According to ML-r2SCAN+U, Sr₃Mg₂Fe(CO₃)₆ [P1̄] has a slope of ln(magnetic moment) vs. ln(volume) of -0.01. At the ML-r²SCAN level, NiIrMg [C2/m] shows a slope of ln(magnetic moment) vs. ln(volume) of 3.79. According to ML-r²SCAN, Cr₂Fe₃Mn₃ [Immm] has a slope of ln(magnetic moment) vs. ln(volume) of 1.00. At the ML-r²SCAN level, Nb2NiIr2CuAl2 [P-4m2] shows a slope of ln(magnetic moment) vs. ln(volume) of 1.06.